crystal; symmetry; theory; remark; predicted minimum direct band gap [eV]
Sm2GeB2O8; P-3; ML-hybrid DFT (HSE06); 4f levels left out; 6.64
Cu₂InVS₄; Ama2; ML-hybrid DFT (HSE06); -; 2.12
Ga₂S₃; I4₁md; ML-hybrid DFT (HSE06); -; 3.54
KNpTl2PdF12; C2; ML-DFT (r2SCAN); -; 0.94
LaTi₂ON₃; R-3m; ML-hybrid DFT (HSE06); -; 1.49
Ba4Nb2O9; P1; ML-DFT (r2SCAN); -; 3.77
Mg₈TiSiC₆; P-4m2; ML-hybrid DFT (HSE06); -; 1.79
Mg₃ScN₃; P-31m; ML-DFT (r2SCAN); -; 2.17
CuPuBr₆; C2/m; ML-hybrid DFT (HSE06); -; 1.68
Ag3Sr2Ca2Bi3F20; I41/amd; ML-hybrid DFT (HSE06); -; 4.87
C₁₈H₁₀N₄O₄Sr; P-1; ML-hybrid DFT (HSE06); -; 3.53
CNH; Pmmn; ML-r2SCAN+rVV10; -; 4.41
CuZnAl₂Si₃YN₈; P-4; ML-hybrid DFT (HSE06); -; 3.58
NaMoO₂(PO₄); P2₁/c; ML-hybrid DFT (HSE06); -; 4.45
ordered Sn₀.₅Ge₀.₅Te₀.₅Se₀.₅; Cm; ML-DFT (r2SCAN); -; 0.53
Cs₂Li₂SnO₄; C2/m; ML-DFT (r2SCAN); -; 3.54
Hf₂Sn₄Te₉; P2₁/c; ML-hybrid DFT (HSE06); -; 0.76
AlHTe; Pnma; ML-r2SCAN+rVV10; -; 2.46
Cs6As3Au5Se10; I4/mmm; ML-HSE06+D3; -; 2.05
KHCO₂; Cmcm; ML-r2SCAN+U; -; 5.03
Hg₅CdS₆; C2/m; ML-DFT (r2SCAN); -; 0.58
Co₂Mn₃O₈; C2/m; ML-r2SCANh; -; 2.27
Y₆Mg₂NiO₁₅; P4₂; ML-hybrid DFT (HSE06); -; 2.30
BaZn₂Sb₂; Pnma; ML-DFT (r2SCAN); -; 0.22